Surrogate-model predictions

At the estimated HSE06 hybrid DFT level, diffusion of Si-site Lu via Si vacancies in 3C-SiC (F-43m) (q=+3) shows a migration barrier of 6.06 eV. At the surrogate HSE06 hybrid DFT level, the F-Mn pair (F_{O}–Mn_{i}) in baddeleyite (ZrO2) shows a binding energy (positive if they attract) (between neutral defects) of 0.91 eV. At the surrogate r2SCAN meta-GGA level, K migration by the interstitial mechanism in InP (F-43m) (zinc-blende, charge +1) shows a migration barrier of 1.11 eV. According to surrogate HSE06 hybrid DFT, Ga on Al's site next to Sn on Al's site in alpha-Al2O3 (R-3c) has a binding energy (positive if they attract) (between neutral defects) of 0.03 eV.